# Estimates from a network trained on simulations for known or invented materials

[ML-r2SCAN+U] Li2PbZn3O6 (P31m), (0001) surface, from the bulk band edges: ionisation energy = 5.79 eV
[ML-r2SCAN meta-GGA] orthorhombic CdSi2O5 (Pbam, orthorhombic), (110)-oriented surface: ionisation energy = 7.03 eV